Neural-network predictions for possibly hypothetical materials (not simulated directly)

double-layer Hf<sub>5</sub>P<sub>2</sub>Se<sub>4</sub> was studied in ML-r2SCAN+rVV10 (remark: this method failed a lab check), where its energy per unit area required to separate the layers equals 0.386 J m-2.
bilayer FeOI was studied in ML-r2SCAN+rVV10 (remark: this method failed a lab check), where its energy per unit area required to separate the layers equals 0.258 J m-2.
double-layer MoAg<sub>2</sub>Se<sub>4</sub> was studied in ML-r2SCAN+rVV10 (remark: this method failed a lab check), where its energy per unit area required to separate the layers equals 0.290 J m-2.
Within ML-r2SCAN+rVV10, double-layer AlAgP<sub>2</sub>Se<sub>6</sub> (remark: this method failed a lab check) is found to have an energy per unit area required to separate the layers of 0.257 J m-2.
Within ML-r2SCAN+rVV10, double-layer PdCl<sub>2</sub> (remark: this method failed a lab check) is found to have an energy per unit area required to separate the layers of 0.258 J m-2.
Within ML-r2SCAN+rVV10, bilayer Mo2FeI10 (remark: this method failed a lab check) is found to have an energy per unit area required to separate the layers of 0.243 J m-2.
double-layer Ta<sub>3</sub>IrSe<sub>8</sub> was studied in ML-r2SCAN+rVV10 (remark: this method failed a lab check), where its energy per unit area required to separate the layers equals 0.342 J m-2.
Within ML-r2SCAN+rVV10, bilayer GaGeTe3 (remark: this method failed a lab check) is found to have an energy per unit area required to separate the layers of 0.274 J m-2.
double-layer BaPTe<sub>3</sub> was studied in ML-r2SCAN+rVV10 (remark: this method failed a lab check), where its energy per unit area required to separate the layers equals 0.284 J m-2.
double-layer TiNbSe<sub>4</sub> was studied in ML-r2SCAN+rVV10 (remark: this method failed a lab check), where its energy per unit area required to separate the layers equals 0.356 J m-2.
Within ML-r2SCAN+rVV10, bilayer Th3SiTe6 (remark: this method failed a lab check) is found to have an energy per unit area required to separate the layers of 0.284 J m-2.
double-layer YS<sub>2</sub>Se was studied in ML-r2SCAN+rVV10 (remark: this method failed a lab check), where its energy per unit area required to separate the layers equals 0.359 J m-2.
double-layer ZrTeSe<sub>4</sub> was studied in ML-r2SCAN+rVV10 (remark: this method failed a lab check), where its energy per unit area required to separate the layers equals 0.274 J m-2.
double-layer MgBr<sub>2</sub> was studied in ML-r2SCAN+rVV10 (remark: this method failed a lab check), where its energy per unit area required to separate the layers equals 0.175 J m-2.
Within ML-r2SCAN+rVV10, double-layer ZrBr (remark: this method failed a lab check) is found to have an energy per unit area required to separate the layers of 0.277 J m-2.
bilayer GaF3 (group 12) was studied in ML-r2SCAN+rVV10 (remark: this method failed a lab check), where its energy per unit area required to separate the layers equals 0.397 J m-2.
Within ML-r2SCAN+rVV10, double-layer GeClTe<sub>2</sub> (remark: this method failed a lab check) is found to have an energy per unit area required to separate the layers of 0.269 J m-2.
double-layer NiCo<sub>2</sub>S<sub>4</sub> was studied in ML-r2SCAN+rVV10 (remark: this method failed a lab check), where its energy per unit area required to separate the layers equals 0.518 J m-2.
Within ML-r2SCAN+rVV10, double-layer InTeI (remark: this method failed a lab check) is found to have an energy per unit area required to separate the layers of 0.197 J m-2.
bilayer YI3 was studied in ML-r2SCAN+rVV10 (remark: this method failed a lab check), where its energy per unit area required to separate the layers equals 0.171 J m-2.
Within ML-r2SCAN+rVV10, double-layer TaRhSe<sub>4</sub> (remark: this method failed a lab check) is found to have an energy per unit area required to separate the layers of 0.341 J m-2.
Within ML-r2SCAN+rVV10, a stack of two LaAgP2Te6 monolayers (remark: this method failed a lab check) is found to have an energy per unit area required to separate the layers of 0.290 J m-2.
double-layer AsCl<sub>3</sub> was studied in ML-r2SCAN+rVV10 (remark: this method failed a lab check), where its energy per unit area required to separate the layers equals 0.168 J m-2.
Within ML-r2SCAN+rVV10, double-layer VRuTe<sub>4</sub> (remark: this method failed a lab check) is found to have an energy per unit area required to separate the layers of 0.383 J m-2.
Within ML-r2SCAN+rVV10, double-layer Mn<sub>2</sub>SbTe<sub>2</sub> (remark: this method failed a lab check) is found to have an energy per unit area required to separate the layers of 0.441 J m-2.
Within ML-r2SCAN+rVV10, double-layer VCl<sub>2</sub> (remark: this method failed a lab check) is found to have an energy per unit area required to separate the layers of 0.203 J m-2.
Within ML-r2SCAN+rVV10, double-layer NbPd<sub>2</sub>Te<sub>3</sub> (remark: this method failed a lab check) is found to have an energy per unit area required to separate the layers of 0.378 J m-2.
double-layer BiSe<sub>2</sub> was studied in ML-r2SCAN+rVV10 (remark: this method failed a lab check), where its energy per unit area required to separate the layers equals 0.338 J m-2.
bilayer AgTe was studied in ML-r2SCAN+rVV10 (remark: this method failed a lab check), where its energy per unit area required to separate the layers equals 0.366 J m-2.
Within ML-r2SCAN+rVV10, double-layer FeS (remark: this method failed a lab check) is found to have an energy per unit area required to separate the layers of 0.329 J m-2.
double-layer Re<sub>3</sub>Te<sub>4</sub> was studied in ML-r2SCAN+rVV10 (remark: this method failed a lab check), where its energy per unit area required to separate the layers equals 0.367 J m-2.
Within ML-r2SCAN+rVV10, double-layer BiSBr (remark: this method failed a lab check) is found to have an energy per unit area required to separate the layers of 0.244 J m-2.